{"formula": "amorphous Ag25Te75", "xc": "ML-r2SCAN with HSE06's shift", "remark": "a learned potential made the glass; this method failed a lab check", "estimated band gap energy by the Tauc method [eV]": 0.37}
{"formula": "a-Ge-Ti-Si-O (cation ratio Ge:Ti:Si = 51:32:17)", "xc": "ML-r2SCAN with HSE06's shift", "remark": "a learned potential made the glass; this method failed a lab check", "estimated band gap energy by the Tauc method [eV]": 4.76}